barium strontium molybdenum oxide (Ba2SrMo4O12) (Cmmm, #65)
functional: ML-r²SCAN
absorptive part of the interband relative permittivity at 5 eV: 3.8